compound & space group & system & theory & remark & result \\
\hline
tetragonal AgGaMgSe$_3$ & No. 122 & point defect $\mathrm{V_{Se}}$ (q = 0), Se-rich & ML-r²SCAN+rVV10 & - & defect formation energy 2.72 eV \\
orthorhombic BO$_2$SY & No. 36 & (130) surface plane, from the bulk band edges & ML-DFT (r2SCAN) & - & ionization energy 6.01 eV \\
TbAl2Ge2 & P-3m1 & (01-12) surface & ML-DFT (r2SCAN) & - & work function 4.14 eV \\
monoclinic Er$_3$Te$_2$Tl & No. 12 & - & ML-r²SCAN+rVV10 & - & shear modulus 34.5 GPa \\
SrHfO$_3$(001) covered by Sn(100) & - & - & ML-r²SCAN+rVV10 with HSE06 band edges & - & electron barrier 1.86 eV \\
stack with a mixed oxide of ytterbium (75%) and lutetium (25%) between amorphous SiO$_2$ and amorphous HfO$_2$ & - & - & ML-DFT (r2SCAN) & a learned potential made the glass; this method failed a lab check; the HfO2 is largely crystalline & threshold shift -0.262 V \\
orthorhombic BaHfMgSe$_4$ & No. 62 & - & ML-DFT (r2SCAN) & - & mean lattice thermal conductivity with one isotope of each element at 300 K by the Boltzmann equation in r2SCAN 1.14 W/(m K) \\
trigonal Cd$_2$ClIIn$_2$O$_{12}$ & No. 163 & - & ML-DFT (r2SCAN) & - & static permittivity 11.2 \\
Im-3m Cr(100) on P-4m2 AlGaAs2(112) [zincblende (110)] & - & - & ML-r²SCAN+rVV10 with HSE06 band edges & this method failed a lab check & electron barrier 0.86 eV \\
interface of In$_{0.25}$Ga$_{0.75}$As$_{0.125}$P$_{0.875}$ with In$_{0.25}$Al$_{0.75}$As$_{0.75}$P$_{0.25}$, pseudomorphic on GaAs(001) & - & - & ML-HSE06 + SOC & this method failed a lab check & hole barrier from the first layer into the second 0.10 eV \\
monoclinic CrF$_{16}$SrV$_2$Y$_2$ & No. 15 & - & ML-r²SCAN+U and HSE06 & - & static permittivity 7.7 \\
MgPd on Si(110) & - & - & ML-r²SCAN with HSE06 band edges & this method failed a lab check & electron barrier 0.56 eV \\